| crystal | symmetry | theory | remark | result |
|---|---|---|---|---|
| CaAg2HfO4 | No. 15 | ML-r²SCAN | - | mean electron effective mass 0.66 electron masses |
| amorphous SiO2/HfO2 with an oxide layer of 50% Tb and 50% Dy | - | ML-r²SCAN | a learned potential made the glass; this method failed a lab check; the HfO2 is largely crystalline | threshold shift -0.400 V |
| Pnma NiSi (001) on a Pnma SrSnO3 (010) substrate | - | ML-r2SCAN+rVV10 | this method failed a lab check | work of separation 2.56 J/m² |
| Pb0.5Ba0.5ZrO3/Pb0.5Sr0.5HfO3 interface, strained to KTaO3 (001) | - | an ML model of a dielectric-dependent hybrid+SOC | this method failed a lab check | hole barrier from the first layer into the second -0.03 eV |
| K3ScTa7N14(01-12) | No. 148 | ML-r²SCAN | - | work function 4.24 eV |
| Mo (110)/N-ended Ti3AlN (001) (antiperovskite type) | - | ML-r2SCAN+rVV10 | this method failed a lab check | work of separation 3.84 J/m² |
| MoPd6Pt9Rh6 | No. 123 | ML-r²SCAN | - | shear modulus 94 GPa |
| amorphous indium tin zinc oxide (Sn/(In+Sn+Zn) = 0.27, Zn/(In+Sn+Zn) = 0.19) | - | ML-r2SCAN+rVV10 | a learned potential made the glass | Young's modulus 111 GPa |